Machine-learning estimates, not calculations

At the ML-HSE06 level, As on the Ga sublattice and Fe on the Ga sublattice on neighbouring sites in zinc-blende GaAs [F-43m] (remark: shallow levels aren't counted) shows a transition level above valence band (+2/+1) of 0.02 eV.